| Compound | Space group | System | Method | Remark | Result |
|---|---|---|---|---|---|
| monoclinic Ni15 O32 Si8 Zn1 | C2/m | - | ML-PBEsol+U | - | electronic dielectric constant 4.3 |
| (001)-oriented tetragonal Fe2 In1 Mn5 surface | I4/mmm | - | an ML model of the study of adsorption in HSE06 (starting from r2SCAN's structures) | - | chlorine adsorption energy calculated with the HSE06 hybrid functional -1.9 eV |
| (10-1)-oriented monoclinic Al1 Mg8 surface | C2/m | - | ML-r2SCAN+rVV10 | - | work function φ 3.7 eV |
| non-crystalline Ga0.54Zr0.46O1.73 | - | - | ML-r2SCAN | a learned potential made the glass | static dielectric constant 17 |
| 2L-VFeTe3 | - | - | ML-r2SCAN+rVV10 | this method failed a lab check | W_sep 0.33 J/m² |
| Na solute in Ta at 550 K | - | - | ML-r2SCAN | - | GB segregation free energy -1.0 eV |
| (01-18)-oriented rhombohedral Al1 Co4 Pd2 Sn1 surface | R-3m | - | ML-r2SCAN | - | work function φ 4.7 eV |
| tetragonal Mg16 P32 Sn15 Zr1 | I-4 | Mg_{Sn} | ML-HSE06 | further charges may be stable | (0/+) charge transition level above the VBM 0.3 eV |
| NdYSc2O6 | Pmc21 | temperature: 300 | ML-r2SCAN | - | mean κ_lat at room temperature with no phonon–isotope scattering (r2SCAN phonon BTE) 2.6 W/mK |
| AgHg2GaTe4 | I-42m | interstitial H | an ML model of the study of a defect (r2SCAN, against HSE06's band edges) | further charges may be stable | formation energy of the defect with the Fermi level at mid-gap, under growth conditions that favour it 1.3 eV |
| β-Al1.5In0.25Ga0.25O3/β-AlInxGa1−xO3 (x = 0.25) interface (substrate: β-In2O3(−201)) | - | - | an ML model of a dielectric-dependent hybrid with spin–orbit coupling | this method failed a lab check | valence band offset of β-Al1.5In0.25Ga0.25O3 with respect to β-AlIn0.25Ga0.75O3 -0.1 eV |
| monoclinic Ru6 Sc1 Zr5 | P2/m | - | ML-r2SCAN | - | estimated band-gap energy 0.0 eV |
| cubic Ga3 N1 Zr3 | Fd-3m | - | ML-PBEsol | - | formation enthalpy -1.0 eV atom⁻¹ |
| bilayer FeS | - | - | ML-r2SCAN+rVV10 | this method failed a lab check | W_sep 0.33 J/m² |
| Ta4Pd5Cu | P4/mmm | - | ML-r2SCAN | - | estimated band-gap energy 0.0 eV |
| Pu16Al13 | I-43m | (310) surface | ML-r2SCAN | - | work function φ 3.2 eV |
| orthorhombic Al3 As7 Ba2 Ti3 | Amm2 | - | ML-r2SCAN+rVV10 | - | bulk elastic modulus 70 GPa |
| monoclinic C4 Hf2 Sc1 Ta1 | P2/m | - | ML-r2SCAN | - | formation enthalpy -1.0 eV atom⁻¹ |
| non-crystalline Ge38S43Sb19 | - | - | ML-r2SCAN+D3 | a learned potential made the glass | estimated electronic gap not counting tail states 1.4 eV |
| cubic Na1 O3 Pa1 | Pm-3m | - | ML-r2SCAN | - | electron effective mass 7 mₑ |
| Ba3Na3LaTl2O9 | C2/c | - | ML-HSE06 | - | estimated band-gap energy 2.8 eV |
| orthorhombic Ag1 As1 Ge1 S4 | Imma | - | ML-r2SCAN | - | shear modulus G 24 GPa |
| amorphous Ni35Zr33Hf22La10 oxynitride with 7% N | - | - | ML-r2SCAN | a learned potential made the glass | static dielectric constant 21 |
| In3Sn2W15 | R-3m | - | ML-r2SCAN | - | formation enthalpy 0.2 eV atom⁻¹ |